These calculated values have been blurred a little, so none is exact

## rutile SnO2 [P42/mnm], one N atom in place of a host O atom and N occupying one O site on neighbouring sites
approximate HSE06 results
ε(-1/-2) referenced to the valence band edge: 2.87 eV

## zinc-blende ZnS, Al_Zn substitutional defect with the Ag-on-Zn substitution as its nearest neighbour
approximate HSE06 results
transition level above valence band (+1/0): -0.03 eV

## Hf0.5Zr0.5O2 in hafnia's polar orthorhombic form, with Hf and Zr in alternate (001) planes, F on O's site next to a vacancy of Hf
approximate HSE06 results
remark: F_O–v_Hf(+1) can rearrange into a lower defect; the host may rearrange around F_O–v_Hf(+1); F_O–v_Hf can rearrange into a lower defect; v_Hf(0) can rearrange into a lower defect; the host may rearrange around v_Hf(0); v_Hf can rearrange into a lower defect
binding energy when E_F lies at the host's own trapped hole's level: 0.38 eV

## rock-salt MgO, Al_Mg-Ga_Mg pair
approximate HSE06 results
ε(+2/0) referenced to the valence band edge: 5.26 eV

## hexagonal La2O3, 1NN complex of interstitial H with a vacancy left by a missing La atom
approximate HSE06 results
pair binding energy (v_La(-3) + H_i(-1) → v_La–H_i(-4)): -0.43 eV

## cubic Sc2O3 [Ia-3], nitrogen atom occupying an oxygen site next to a missing scandium atom
approximate HSE06 results
binding energy (Fermi level at mid-gap): 0.66 eV

## monoclinic HfO2 [P21/c], C-on-O substitution directly beside N on the O sublattice
approximate HSE06 results
remark: a level of C_O–N_O may be missing
pair binding energy (C_O(+4) + N_O(-1) → C_O–N_O(+3)): 2.87 eV

## α-Al2O3, complex of Ga substituting for Al and an O vacancy
approximate HSE06 results
binding energy with the Fermi level at the valence band's top: 0.3 eV

## Si-I, one Zn atom in place of a host Si atom in the first coordination shell of a single Sn atom replacing Si
approximate HSE06 results
ε(0/-1) above the valence band maximum: 0.92 eV

## GaP, mobile interstitial Pt in the 0 charge state, zinc-blende
approximate r2SCAN results
energy barrier for diffusion (excluding formation) (in all three dimensions): 0.86 eV

## 2H-WS2 [P63/mmc], single H interstitial directly beside substitutional Nb on the W site
approximate HSE06 results
binding energy in the neutral charge state: 1.68 eV

## germanium, Ti interstitial [+1], unpaired electrons: 3
approximate HSE06 results
energy barrier for diffusion (excluding formation) (in all three dimensions): 1.45 eV